* Ca3ZnGa (Cmcm), Ga and Ca on each other's sites, charge: 0: ML-r²SCAN E_f (close antisite pair) 1.9 eV
* Cu2ZnGeS4 (I-4), Cu and Zn on each other's sites, charge: 0: ML-r²SCAN E_f (close antisite pair) 0.3 eV
* Zn3Bi2 (P-3m1), Bi and Zn on each other's sites, charge: 0: ML-r2SCAN+rVV10 E_f (close antisite pair) 1.1 eV
* SnMgSiO5 (Pnnm), pair of Mg_O and O_Mg antisite defects, charge: 0: ML-r2SCAN+rVV10 E_f (close antisite pair) 8.2 eV